At the ML-DD-r2SCANH with spin-orbit coupling level, the copper beryllium oxide Cu₂BeO₄ in No. 129 shows an excess of the least direct gap over the band gap by DD-r2SCANH of 0.081 eV.
According to ML-DD-r2SCANH with spin-orbit coupling, Cd3Ga2As2Se2S in Cm has an excess of the least direct gap over the band gap by DD-r2SCANH of 0.000 eV.
At the ML-DD-r2SCANH with spin-orbit coupling level, K₄NaInGeSe₆ in No. 9 shows an excess of the least direct gap over the band gap by DD-r2SCANH of 0.003 eV.
At the ML-DD-r2SCANH with spin-orbit coupling level, CaSb₂Te₄ in No. 166 shows an excess of the least direct gap over the band gap by DD-r2SCANH of 0.004 eV.
At the ML-DD-r2SCANH with spin-orbit coupling level, TlGaO2 in Pmma shows an excess of the least direct gap over the band gap by DD-r2SCANH of 0.091 eV.
According to ML-DD-r2SCANH with spin-orbit coupling, the indium molybdenum oxide In₆MoO₁₂ in No. 29 has an excess of the least direct gap over the band gap by DD-r2SCANH of 0.027 eV.
At the ML-DD-r2SCANH level, the cesium lanthanum rhenium nitride Cs₂LaReN₄ in No. 31 shows an excess of the least direct gap over the band gap by DD-r2SCANH of 0.038 eV.
According to ML-DD-r2SCANH, Mg₂Be₄GeN₅ in No. 1 has an excess of the least direct gap over the band gap by DD-r2SCANH of 0.224 eV.